About these data: all values are estimated by a machine-learned model of the named method and are neither calculated nor measured. Some random noise has been added.

The ML-predicted HSE06 prediction for the neutral binding energy (referenced to the two isolated neutral defects, positive if pairing is favoured) of the Ga monovacancy and one Sc atom in place of a host Ga atom side by side in GaSb is 0.37 eV.
Entry for a single Mg atom replacing B as a nearest neighbour of an interstitial Zr atom in BAs: ML-predicted HSE06 complex binding energy (sum of the two neutral formation energies minus that of the neutral pair) = 2.4 eV.
The short answer is that the ML-predicted HSE06 defect-defect binding energy for the Cl interstitial next to Sc at an interstitial site in ZrSiO4 (remark: all defects neutral) is 5.54 eV.
The ML-predicted HSE06 value of the neutral-pair binding energy for one Ni atom in an interstitial position and the As-on-O substitution on neighbouring sites in BeO is 6.2 eV.
For the binding energy (neutral pair relative to its separate neutral parts, positive if bound) for a complex of one Mo atom in an interstitial position and Mo occupying one Zr site at nearest-neighbour separation in ZrSiO4 (I41/amd), the ML-predicted HSE06 value is about 5.9 eV.
The ML-predicted HSE06 defect-defect binding energy for Ru occupying one Zn site immediately neighbouring the Re-on-Zn substitution in wurtzite ZnO (remark: all defects neutral) is 1.9 eV.
Note on HfSiO4 in which a vacancy left by a missing Si atom has captured one Au atom in an interstitial position: pair dissociation energy (energy needed to split the neutral pair into isolated neutral defects) with ML-predicted HSE06 is 7.5 eV.
Going by ML-predicted HSE06, the complex binding energy (sum of the two neutral formation energies minus that of the neutral pair) for the 1NN complex of a substitutional In atom with an extra vanadium atom between lattice sites in diamond should be 5.39 eV.
ML-predicted HSE06 | a pair of adjacent defects in BN (F-43m) comprising the Br-on-N substitution and substitutional Na on the B site | pair stabilization energy (energy saved by combining two neutral defects into a neutral complex) | 5.7 eV
As for β-Ga2O3 with an interstitial Sc atom sitting right next to Ni at an interstitial site, the defect-pair binding energy (all species neutral, positive for attraction) with ML-predicted HSE06 comes out at -0.19 eV.
ML-predicted HSE06 predicts the defect binding energy (pair and separate parts all uncharged, positive means bound) for the Mn_i defect and one Cr atom in place of a host Ca atom on neighbouring sites in CaF2 (Fm-3m) to be 4.5 eV.
Density functional theory with ML-predicted HSE06 puts the complex binding energy (sum of the two neutral formation energies minus that of the neutral pair) for Ru at an interstitial site adjacent to a single Ta interstitial in rutile TiO2 at -1.2 eV.
The ML-predicted HSE06 result for the defect binding energy (pair and separate parts all uncharged, positive means bound) of a pair of adjacent defects in GeO2 (P42/mnm) comprising an extra O atom between lattice sites and a single C atom replacing Ge is 1.3 eV.
